# A fitted model's guesses for materials that may not exist (not simulated directly)

| compound | space group | case | functional | remark | result |
|---|---|---|---|---|---|
| Pb(001)/Si3N4(10−10) (β-silicon nitride structure) | - | - | ML-r2SCAN+rVV10 with HSE06 band edges | - | electron Schottky barrier 3.6 eV |
| Sn6ScTe8(01-12) surface | R-3, rhombohedral | - | ML-DFT (r2SCAN) | - | hydrogen adsorption energy calculated with the r²SCAN functional 0.0 eV |
| AlY4SeS2 | P2/m, monoclinic | - | ML-DFT (r2SCAN) | - | formation energy per atom -1.7 eV/atom |
| ordered Cd0.5Zn0.5Cl2 | Pc, monoclinic | - | ML-DFT (r2SCAN) | - | predicted energy gap 4.2 eV |
| gamma-orthorhombic B | - | substitutional Si impurity | ML-r2SCAN with HSE06 band edges | further charges may be stable | donor level (+/0) above E_v 2.0 eV |
| CaGe3Se4 | Pm, monoclinic | - | ML-DFT (r2SCAN) | - | electronic contribution to the dielectric constant from r2SCAN 14 |
| PbTi7ZrHf2N9 | P-6m2, hexagonal | - | ML-DFT (r2SCAN) | - | bulk modulus B_0 223 GPa |
| TaSb3O7 | P-1, triclinic | - | ML-DFT (r2SCAN) | - | static k value 37 |